Surrogate-model predictions

1. ferroelectric orthorhombic HfO$_2$, Mn interstitial adjacent to a K interstitial: estimated hybrid DFT (HSE06) association energy (K$_{i}^{+}$ + Mn$_{i}^{0}$ -> (K$_{i}$–Mn$_{i}$)$^{+}$, positive if bound) 0.17 eV
2. monoclinic ZrO$_2$, P replacing O adjacent to Na replacing Zr: ML-predicted hybrid DFT (HSE06) association energy (Na$_{Zr}^{3-}$ + P$_{O}^{+}$ -> (Na$_{Zr}$–P$_{O}$)$^{2-}$, positive if bound) 1.43 eV
3. tetragonal SrTiO$_3$ (space group #140), Mn interstitial adjacent to a Be interstitial: estimated hybrid DFT (HSE06) association energy (Fermi level at the host's own trapped hole's level, positive if bound) -0.19 eV
4. θ-Al$_2$O$_3$ (space group #12), Se replacing O adjacent to Ag replacing Al: surrogate hybrid DFT (HSE06) association energy (neutral pair from neutral constituents, positive if bound) 2.47 eV